Neural-network predictions for possibly hypothetical materials.

We ran ML-DFT (r2SCAN) on Co₂MnPt(111) (Fm3̄m) and found that its work function is 4.11 eV. When amorphous Sb13Ge11Ga13Se63 is calculated with ML-r2SCAN+D3 (remark: a learned potential made the glass), the predicted bandgap without tail states is 1.72 eV. We ran ML-DFT (r2SCAN) on Tc3Ni on amorphous HfO2 (remark: a learned potential made the glass; this method failed a lab check) and found that its metal gate effective work function is 4.17 eV. When B migration by the vacancy mechanism in Si2AgBSb3P (I-42m) (charge: 2, path: the easiest) is calculated with ML-HSE06 on a learned potential's paths, the migration barrier is 1.89 eV. When MgBe14Al9Ag7Te4Se28 (P-1) is calculated with ML-DFT (r2SCAN), the direction-averaged phonon thermal conductivity of the isotopically pure crystal at 300 K from the Boltzmann transport equation with r2SCAN is 2.33 W/m-K. When a W(100) contact to single-layer SnS₂ is calculated with ML-r2SCAN+rVV10 with HSE06 band edges (remark: this method failed a lab check), the n-type SBH is 0.70 eV. We ran ML-r2SCAN+rVV10 on Ge₂H₃KN₈O₂ (P1̄) and found that its conduction-band effective mass is 1.12 m₀. When Mg₂Pt₂SiAs (P6̄m2) is calculated with ML-DFT (r2SCAN), the formation energy from the elements is -0.68 eV atom⁻¹. When the Ga₀.₂₅In₀.₇₅As/GaSb₀.₈₁₂₅As₀.₁₈₇₅ heterojunction, coherently strained to (001)-oriented InP is calculated with ML-HSE06 + SOC (remark: this method failed a lab check), the electron barrier from In₀.₇₅Ga₀.₂₅As into GaAs₀.₁₈₇₅Sb₀.₈₁₂₅ is 0.81 eV. We ran ML-r2SCAN+U on Nb₂V₂MoO₉ (C2/c) and found that its conduction-band effective mass is 3.3 m₀. We ran ML-DFT (r2SCAN) on Ca in Pd at 550 K and found that its ΔG_seg (bulk → GB) is -0.58 eV. We ran ML-r2SCAN+rVV10 on melt-quenched amorphous Ta₁₈.₂Ti₆.₄Ge₅.₈O₆₉.₇ (remark: a learned potential made the glass) and found that its gravimetric density is 6.27 g/cc.